Sr3LaCr2Ta2O12 in P-4m2, neutral O vacancy, O-rich | ML-r²SCAN | formation energy E$_{f}$: 5.9 eV